Machine-learning estimates, not calculations

According to estimated HSE06, the nearest-neighbour pair of substitutional O on the C site and a single Cl atom replacing C in 4H-SiC (P63mc) (remark: shallow levels aren't counted) has a +1/0 thermodynamic level (from VBM) of 2.56 eV. According to estimated HSE06, Se on O's site next to Si on Zr's site in monoclinic ZrO2 has a stabilization energy of the pair in Se_O(+4) + Si_Zr(+1) + h⁺ → Se_O–Si_Zr(+6) of 1.76 eV. At the ML-predicted HSE06 level, one As atom in place of a host Hf atom adjacent to a single N atom replacing O in Hf0.5Zr0.5O2 in hafnia's polar orthorhombic form, with Hf and Zr in alternate (001) planes shows an energy released by the reaction As_Hf(+1) + N_O(+1) → As_Hf–N_O(+2) of 1.06 eV. According to ML-estimated HSE06, migration of interstitial Zr in La2O3 (P-3m1) (hexagonal, charge 0) has a hopping barrier for long-range diffusion of 1.35 eV. According to surrogate HSE06, the Si_Al-Cr_i pair in wurtzite AlN (P63mc) (remark: shallow levels aren't counted) has a transition level above valence band (+4/+3) of 0.08 eV. According to surrogate HSE06, Pd on interstitial sites carrying total charge +1 in bixbyite In2O3 has a kinetic barrier to long-range diffusion of 0.6 eV. According to ML-estimated HSE06, a complex of a vacant F site and Al at a site normally held by Ca at nearest-neighbour separation in CaF2 (Fm-3m) (remark: shallow levels aren't counted) has a +1/0 thermodynamic level (from VBM) of 7.69 eV. According to ML-estimated HSE06, a nearest-neighbor pair of an oxygen atom at an interstitial site and a sulfur atom occupying a germanium site in Ge-I has a defect-pair binding energy for S_Ge(+2) + O_i(0) → S_Ge–O_i(+2) of 0.46 eV. At the estimated HSE06 level, P substituting for Hf paired with Al at a site normally held by Hf at nearest-neighbour distance in monoclinic HfO2 (remark: shallow levels aren't counted) shows a E(+2/+1) − E_VBM of 0.45 eV. According to surrogate HSE06, the V_O defect adjacent to Sn at a site normally held by Si in α-quartz SiO2 has a pair binding energy (Sn_Si(-1) + v_O(0) → Sn_Si–v_O(-1)) of 1.89 eV. According to ML-estimated HSE06, B on the Zn sublattice in the first coordination shell of the As_Zn substitutional defect in wurtzite ZnO (P63mc) (remark: shallow levels aren't counted) has a thermodynamic +4/+3 level above the valence band of 0.82 eV. At the estimated HSE06 level, a Ga vacancy next to an extra, interstitial K atom in β-Ga2O3 shows a fixed-charge binding energy for v_Ga(0) + K_i(+1) → v_Ga–K_i(+1) of 1.66 eV. According to ML-estimated HSE06, Zr on Cd's site next to interstitial Li in zinc-blende CdTe has a complex binding energy, Zr_Cd(+2) + Li_i(+1) → Zr_Cd–Li_i(+3) of -0.61 eV. At the ML-HSE06 level, one Co atom in an interstitial position next to the Te_Sb substitutional defect in zinc-blende GaSb shows a Fermi-level-dependent binding energy at the conduction band's bottom of 0 eV. At the ML-HSE06 level, Ca on B's site next to O on N's site in cubic BN (remark: shallow levels aren't counted) shows a +1/0 thermodynamic level (from VBM) of 0.45 eV. At the ML-HSE06 level, a Li_Al substitution next to interstitial Mn in corundum (Al2O3) shows a binding energy (positive if they attract) (Fermi level at mid-gap) of 2.03 eV.